| Formula | Method | Remark | Schottky barrier Φn [eV] |
|---|---|---|---|
| trigonal IrGe4 (10-10)/columbite-type MgNb2O6 (110) interface, lattice match 4 | ML-r2SCAN+rVV10 with HSE06 band edges | this method failed a lab check | 0.95 |
| Fm-3m Pt(111) on R-3m NaInSe2(10-14) | ML-r2SCAN+rVV10 with HSE06 band edges | this method failed a lab check | 0.20 |
| trigonal Ta2C (0001)/tetragonal Cu2ZnSiTe4 (001) interface | ML-r2SCAN+rVV10 with HSE06 band edges | this method failed a lab check | 0.61 |
| tetragonal CuAl2 (211)/cubic SrO (100) interface | ML-r2SCAN+rVV10 with HSE06 band edges | this method failed a lab check | 1.08 |
| hexagonal WC (11-20)/tetragonal MgH2 (110) interface | ML-r2SCAN+rVV10 with HSE06 band edges | this method failed a lab check | 1.65 |
| P-6m2 WN(0001) on P63mc AlN(0001)B, fit 3 | ML-r2SCAN+rVV10 with HSE06 band edges | this method failed a lab check | 1.99 |
| Fm-3m Au(111) on Fm-3m Cs2GeF6(111) | ML-r2SCAN+rVV10 with HSE06 band edges | this method failed a lab check | 3.96 |
| tetragonal TaAs (103)/tetragonal Ca4As2O (101) interface, lattice match 3 | ML-r2SCAN+rVV10 with HSE06 band edges | this method failed a lab check | 1.13 |
| cubic RuAl (100)/monoclinic Al2Ge2O7 (100) interface | ML-r2SCAN+rVV10 with HSE06 band edges | this method failed a lab check | 1.89 |
| monoclinic TaAs2 (10-1)/cubic Sc2O3 (100) interface | ML-r2SCAN+rVV10 with HSE06 band edges | this method failed a lab check | 2.11 |
| body-centered cubic W (100)/cubic InP (100) interface | ML-r2SCAN+rVV10 with HSE06 band edges | this method failed a lab check | 0.53 |
| hexagonal Pm (0001)/hexagonal CaP (10-10) interface | ML-r2SCAN+rVV10 with HSE06 band edges | this method failed a lab check; 4f levels left out | 0.15 |